Surrogate-model predictions

ML-estimated r2SCAN+rVV10 predicts that MnGa(001) on top of ZnSiAs2(100) (remark: this method failed a lab check: work of separation) has an ideal work of separation of 2.2 J m⁻². ML-estimated r2SCAN+rVV10 predicts that Pm-3m NbIr3(100) on Pnma Sb2Se3(100) (remark: this method failed a lab check: work of separation) has an ideal work of separation of 2.9 J m⁻². ML-estimated r2SCAN+rVV10 predicts that Pnma PdGe(101) on P21/m Ir4Si5(001) has an ideal work of separation of 2.6 J m⁻². ML-estimated r2SCAN+rVV10 gives the Na(110)–Ta2O5(111) interface (remark: this method failed a lab check: a work of adhesion's change between two substrates) an ideal work of separation of 1 J m⁻².